orthorhombic Hf₆Mo₅Ni (No. 71) by ML-r2SCAN -> width of hyperbolic range 0.00 eV
ZnGa2SiAs4 (I-4) by ML-r2SCAN -> Debye temperature of the mean phonon frequency 380 K
trigonal BaZnCoF₆ (No. 149) by ML-r²SCAN+U -> universal anisotropy index 1.6
triclinic Li₃GaCr₂S₆ (No. 2) by ML-r2SCAN -> net moment 0.00 μB per atom